These calculated values have been blurred a little, so none is exact.

The value we adopt for the approximate r2SCAN+rVV10 with HSE06 band edges barrier height for electrons going from Ba$_2$ZrO$_4$ to BaS of the BaS(100) (Fm-3m)/Ba$_2$ZrO$_4$(001) (I4/mmm) heterojunction is about -1.12 eV.
The approximate r2SCAN+rVV10 with HSE06 band edges data give the barrier height for electrons going from KHgF$_3$ to MgO for Fm-3m MgO(100) on Pm-3m KHgF3(100) as 5.0 eV.
For reference, the approximate r2SCAN+rVV10 with HSE06 band edges barrier height for electrons going from ScNiBi to Hg$_3$S$_2$Cl$_2$ for I213 Hg3S2Cl2(100) on F-43m ScNiBi(100) is 0.14 eV.
Evaluating the barrier height for electrons going from AsS$_2$ to LaBO$_3$ for the LaBO$_3$(100) (Pnma)/AsS$_2$(100) (P2$_1$) heterojunction with approximate r2SCAN+rVV10 with HSE06 band edges gives about 2.45 eV.
Next is the ZnGa$_2$Te$_4$(100) (I-4)/ThOSe(001) (P4/nmm) heterojunction, where approximate r2SCAN+rVV10 with HSE06 band edges puts the barrier height for electrons going from ThOSe to ZnGa$_2$Te$_4$ at 0.31 eV.
Checked the approximate r2SCAN+rVV10 with HSE06 band edges barrier height for electrons going from MgO to BiOF for P4/nmm BiOF(001) on Fm-3m MgO(100) and got about -3.4 eV.
Property: barrier height for electrons going from TiO$_2$ to Si$_3$Ge; system: the Si$_3$Ge(210) (P-4m2) [diamond structure (310)]/TiO$_2$(100) (P4$_2$/mnm) heterojunction; approximate r2SCAN+rVV10 with HSE06 band edges value: about 0.1 eV.
For the CaSnF$_6$(01-12) (R-3)/La$_2$Si$_2$O$_7$(001) (P2$_1$/c) heterojunction, approximate r2SCAN+rVV10 with HSE06 band edges gives the barrier height for electrons going from La$_2$Si$_2$O$_7$ to CaSnF$_6$ as -1.93 eV.
For the barrier height for electrons going from PtF$_4$ to ZnPtF$_6$ of the ZnPtF$_6$(01-12) (R-3)/PtF$_4$(100) (Fdd2) heterojunction, approximate r2SCAN+rVV10 with HSE06 band edges yields about 0.1 eV.
For I4/mcm SrS2(100) on P-3m1 Ge2Sb2Te5(0001), the barrier height for electrons going from Ge$_2$Sb$_2$Te$_5$ to SrS$_2$ at the approximate r2SCAN+rVV10 with HSE06 band edges level of theory is 1.7 eV.
The barrier height for electrons going from BN to BaZnF$_4$ for the BaZnF$_4$(010) (Cmc2$_1$)/BN(0001) (P6$_3$/mmc) heterojunction, according to approximate r2SCAN+rVV10 with HSE06 band edges, is about -0.52 eV.
The barrier height for electrons going from Na$_2$PtO$_2$ to SiSe$_2$ that approximate r2SCAN+rVV10 with HSE06 band edges assigns to the SiSe$_2$(110) (Ibam)/Na$_2$PtO$_2$(011) (Immm) heterojunction is about -2.4 eV.
In the case of the Lu$_2$Si$_2$O$_7$(010) (C2/m)/ThS$_2$(001) (Pnma) heterojunction, the barrier height for electrons going from ThS$_2$ to Lu$_2$Si$_2$O$_7$ from approximate r2SCAN+rVV10 with HSE06 band edges is 2.64 eV.
Within the approximate r2SCAN+rVV10 with HSE06 band edges approximation, the barrier height for electrons going from La$_2$O$_3$ to HfO$_2$ for Pbca HfO2(010) on P-3m1 La2O3(01-11) takes the value about 0.11 eV.
Evaluating the barrier height for electrons going from As$_2$Se$_3$ to FeSe$_2$ for the FeSe$_2$(101) (Pnnm)/As$_2$Se$_3$(010) (P2$_1$/c) heterojunction with approximate r2SCAN+rVV10 with HSE06 band edges gives 0.55 eV.
Approximate r2SCAN+rVV10 with HSE06 band edges barrier height for electrons going from HgCdTe$_2$ to VFeSb for the VFeSb(110) (F-43m)/HgCdTe$_2$(100) (P-4m2) [zincblende (110)] heterojunction: about 1.1 eV.
